ML-DFT-r2SCAN gives tetragonal Rh₄NiBa₂Sb₃ (P4̄m2, tetragonal) a transverse contraction ratio of 0.343.
ML-DFT-r2SCAN gives tetragonal Ni₄CrScGe₂ (P4/mmm, tetragonal) a transverse contraction ratio of 0.352.
ML-DFT-r2SCAN gives orthorhombic Ho₂Te₃ (Pnma, orthorhombic) a transverse contraction ratio of 0.281.
ML-DFT-r2SCAN predicts that cubic LaCaB₁₂ (Fm3̄m, cubic) has a transverse contraction ratio of 0.207.
ML-DFT-r2SCAN predicts that tetragonal Sn₂RhGaSr (I4̄m2, tetragonal) has a transverse contraction ratio of 0.371.
ML-DFT-r2SCAN gives monoclinic BiLuSrBaO₆ (Cm, monoclinic) a transverse contraction ratio of 0.279.
ML-DFT-r2SCAN predicts that tetragonal IrNi₃Sr₂Ge₄ (P4̄m2, tetragonal) has a transverse contraction ratio of 0.277.
ML-DFT-r2SCAN gives monoclinic Hf₃Al₁₂GaGe₂Pd₂₁ (Cm, monoclinic) a transverse contraction ratio of 0.346.
ML-DFT-r2SCAN gives SrAl2F8 (C2/c) a transverse contraction ratio of 0.294.
ML-r²SCAN+rVV10 predicts that monoclinic Ga₃Cd₂SeS₄ (Cc, monoclinic) has a transverse contraction ratio of 0.322.
ML-DFT-r2SCAN predicts that Pt2GaSn2 (P63/mmc) has a transverse contraction ratio of 0.355.
ML-DFT-r2SCAN gives rhombohedral Ga₃Au₆Sr₂ (R3̄c, rhombohedral) a transverse contraction ratio of 0.359.
ML-DFT-r2SCAN gives BaPd4In6 (P-6m2) a transverse contraction ratio of 0.332.
ML-DFT-r2SCAN gives trigonal AlIn₅Ca₆ (P3̄m1, trigonal) a transverse contraction ratio of 0.251.
ML-DFT-r2SCAN gives hexagonal PdMnTi (P6̄2m, hexagonal) a transverse contraction ratio of 0.323.
ML-DFT-r2SCAN predicts that LaDy2IrPd3Au2 (Imm2) has a transverse contraction ratio of 0.359.
ML-r²SCAN+rVV10 predicts that Mg8CoSe6 (R-3) has a transverse contraction ratio of 0.280.
ML-DFT-r2SCAN predicts that monoclinic GaMn₂V₂ (Pm, monoclinic) has a transverse contraction ratio of 0.194.
ML-DFT-r2SCAN predicts that cubic Fe₄PtY₅ (P23, cubic) has a transverse contraction ratio of 0.330.
ML-DFT-r2SCAN predicts that trigonal V₈Ta₃Hf (P3m1, trigonal) has a transverse contraction ratio of 0.421.
ML-DFT-r2SCAN predicts that orthorhombic Cu₃ScTi (Cmcm, orthorhombic) has a transverse contraction ratio of 0.341.
ML-DFT-r2SCAN gives monoclinic Rh₄Sn₉Fe₈Mg₃ (Pm, monoclinic) a transverse contraction ratio of 0.318.
ML-r²SCAN+rVV10 predicts that cubic PtSnBaSe₃ (Fm3̄m, cubic) has a transverse contraction ratio of 0.387.
ML-DFT-r2SCAN predicts that tetragonal V₄GeFe₃ (P4/mmm, tetragonal) has a transverse contraction ratio of 0.230.